Properties predicted by machine learning for real and hypothetical materials.

ML-r2SCAN predicts that a (2 2 1) slab of cubic intermetallic LiSn (Fd-3m) has a workfunction of 3.9 eV.
ML-r2SCAN predicts that orthorhombic intermetallic Sc5TiPd6 (Cmmm) has a predicted E_g of 0.0 eV.
ML-r2SCAN gives the (0001) surface of Ba3YRh2O9 (P-3m1) a workfunction of 2.5 eV.
ML-r2SCAN+rVV10 gives tetragonal intermetallic Rb2Au7Bi (P4mm) a predicted E_g of 0.0 eV.
ML-r2SCAN gives cubic Zn4Lu6O12S (I-43m) an orientation-averaged linear expansion coefficient α(300 K) of 5 ×10⁻⁶ K⁻¹.
ML-HSE06 with spin-orbit coupling where it matters, over all directions predicts that tetragonal K3(O2)I (P4/mmm) has an electron effective mass of 0.6 m_0.
ML-r2SCAN gives triclinic Zr3Sc4BeZnO14 (P-1) a high-frequency dielectric constant of 4.5.
ML-r2SCAN+rVV10 gives monoclinic K2HfCl4F2 (C2/m) an electron effective mass of 2.1 m_0.